A fitted model's guesses for known or invented materials (not first-principles results).

- RbTlIn2F8 in I-4: ML-r²SCAN distance to the next valence band 1.58 eV
- Sb16H13Cl2P in P-1: ML-r²SCAN+rVV10 distance to the next valence band 0.08 eV
- KLa2AgS4 in Cmcm: ML-r²SCAN+rVV10 distance to the next valence band 0.00 eV
- Cs2Al3(As3O10)(AsO4)2 in C2/c: ML-r²SCAN distance to the next valence band 0.00 eV
- Pb7H12AgFGe2O7S in P-1: ML-r²SCAN+rVV10 distance to the next valence band 0.15 eV
- BiSnF5 in C2/c: ML-r²SCAN distance to the next valence band 0.32 eV
- Ag2ZrBr8 in C2/m: ML-r²SCAN+rVV10 distance to the next valence band 0.06 eV
- NaLiMgF4 in I4mm: ML-r²SCAN distance to the next valence band 0.01 eV
- Ba2NaAuS2F2 in I-4: ML-r²SCAN distance to the next valence band 0.02 eV
- ScCrBiO7 in R3m: ML-r²SCAN+rVV10 distance to the next valence band 0.01 eV
- Cs4K4H2Cl3F3 in C2/m: ML-r²SCAN+rVV10 distance to the next valence band 0.97 eV
- C18H24N6IrS4 in C2: ML-r²SCAN+rVV10 distance to the next valence band 0.15 eV
- C9H13NO3Br2 in Pmn21: ML-r²SCAN+rVV10 distance to the next valence band 0.00 eV
- Rb3BaLa2Pu2O12 in Fm-3m: ML-r²SCAN distance to the next valence band 0.36 eV
- C12H7N3OS in Cc: ML-r²SCAN+rVV10 distance to the next valence band 0.00 eV
- C3Ca5F6FeSr4O3As in P-1: ML-r²SCAN+rVV10 distance to the next valence band 0.20 eV
- NaCaGaF6 in P321: ML-r²SCAN distance to the next valence band 0.00 eV
- Na2PbHgBr6 in P3m1: ML-r²SCAN+rVV10 distance to the next valence band 0.38 eV
- Bi4Ag4S9 in Pnma: ML-r²SCAN distance to the next valence band 0.00 eV
- TiP3BrN6 in C2/c: ML-r²SCAN+rVV10 distance to the next valence band 0.04 eV
- Na4Rb2PAs in P-6m2: ML-r²SCAN+rVV10 distance to the next valence band 0.00 eV
- CaSO4 (calcium sulfate) in Cmce: ML-r²SCAN distance to the next valence band 0.01 eV
- Sb4PdO6F4 in Pnma: ML-r²SCAN+rVV10 distance to the next valence band 0.01 eV
- SrAgInF6 in P4_2nm: ML-r²SCAN distance to the next valence band 0.00 eV
- Ra2NaIO6 in Fm-3m: ML-r²SCAN distance to the next valence band 0.00 eV
- Ga11Ti2V11O48 in P1: ML-r²SCAN distance to the next valence band 0.01 eV
- Mg2PdF8 in C2/m: ML-r²SCAN distance to the next valence band 0.10 eV
- Rb10Cd2SnBr14Cl4 in C2/m: ML-r²SCAN+rVV10 distance to the next valence band 0.01 eV
- RbAtCl in I4/mmm: ML-r²SCAN+rVV10 distance to the next valence band 0.02 eV
- Au3TaS4 in P-43m: ML-r²SCAN distance to the next valence band 0.00 eV
- PbZr3O4Cl6 in Fm-3m: ML-r²SCAN distance to the next valence band 0.58 eV
- CsSbP2O8 in P-3: ML-r²SCAN distance to the next valence band 0.01 eV